ScTaN (F-43m), (110) surface / ML-DFT (r2SCAN) / surface energy γ 1.85 J/m2
K₃Na₉Mo₄H₃₂ (#113) / ML-DFT (r2SCAN) / electron effective mass m* 2.50 m0
cubic YMg(110)/tetragonal Na₃PaF₈(110) contact / ML-r²SCAN+rVV10 with HSE06 band edges (remark: this method failed a lab check) / Schottky barrier to the conduction band 0.48 eV
Sr21Nb4P7Rh22 (C2/m), P and Rh on each other's sites, charge: 0 / ML-DFT (r2SCAN) / antisite pair formation energy (nearby sites) 1.26 eV
amorphous Si83Al17 oxynitride with 29% N / ML-hybrid DFT (HSE06) (remark: a learned potential made the glass) / predicted band gap E_g including band-tail states 4.87 eV
HfSiS₄/4H-SiC gate stack / ML-r²SCAN with hybrid band edges (remark: a learned potential made the glass; this method failed a lab check) / conduction band offset (HfSiS₄ relative to 4H-SiC) 0.83 eV
LiTaO2F2 (P21/c) / ML-DFT (r2SCAN) (remark: without LO-TO splitting) / top zone-centre optical mode 902 cm-1
Si₉O₄N₆ (#4) / ML-DFT (r2SCAN) / rigidity modulus 85 GPa
RhInSn (#139) / ML-DFT (r2SCAN) / rigidity modulus 43.2 GPa
Cd2OS (P-43m), (110) surface / ML-r²SCAN+rVV10 / surface energy γ 0.69 J/m2
orthorhombic Bi₂Al₄O₉(100)/TiO₂(100) [P4₂/mnm] interface / ML-r²SCAN+rVV10 with HSE06 band edges / valence band offset E_v(Bi₂Al₄O₉) − E_v(TiO₂) 1.97 eV
Y₆MoO₁₂ (#148), H at an interstitial site / ML-r²SCAN with HSE06 band edges (remark: further charges may be stable) / charge-state transition level (+1/0) referenced to the VBM 2.79 eV
Y₅Co₂Au (#140) / ML-DFT (r2SCAN) / unscreened plasma frequency 1.80 eV
junction between Sr₀.₅Pb₀.₅SnO₃ and AgSbO₃ grown on Ba₀.₅Pb₀.₅Hf₀.₇₅Sn₀.₂₅O₃(001) / an ML model of a dielectric-dependent hybrid + SOC (remark: this method failed a lab check) / conduction band offset E_c(AgSbO₃) − E_c(Sr₀.₅Pb₀.₅SnO₃) -1.98 eV
amorphous P68Si32 oxide / ML-DFT (r2SCAN) (remark: a learned potential made the glass) / static relative permittivity ε_r 4.64
Sr₈As₂Te₅ (#166) / ML-r²SCAN+rVV10 / predicted band gap E_g 1.47 eV